| crystal | symmetry | method | remark | result |
|---|---|---|---|---|
| BiGaO<sub>3</sub> | #33 | ML-DD-r2SCANH with spin-orbit coupling | - | estimated energy gap 4.51 eV |
| Na<sub>2</sub>Mn<sub>2</sub>CrS<sub>6</sub> | #36 | ML-DFT (r2SCAN) | without LO-TO splitting | top zone-centre optical mode 368 cm⁻¹ |
| amorphous La<sub>0.49</sub>B<sub>0.45</sub>Al<sub>0.06</sub>O<sub>1.5</sub> | - | ML-r2SCAN+rVV10 | a learned potential made the glass | Young's modulus of elasticity 73 GPa |
| 1L BiOI contacted by Ni(111) | - | ML-r2SCAN+rVV10 | - | unrelaxed work of separation W<sub>sep</sub> 0.68 J m⁻² |